Estimates, from a fitted model

compound | ML-estimated Debye temperature [K]
PBeSi is 680
CaPt4P12 is 390
GePt2In7 is 210
Nb0.3Al2.7 is 460
CoAgSe2 is 210
hexagonal NbV6Pd6 [P6/mmm, hexagonal] is 370
Sr2Ca3(AsO)2 is 330
MnTeIr is 190
Ce4Zr2AlSb4 is 230
Cr5S7 is 410
BaRu2 is 160
Co0.98Ni0.02Sb3 is 310
TbNiB3 is 580
YSiRh is 360
Mg3Nb2 is 350
Tb2P7Os12 is 340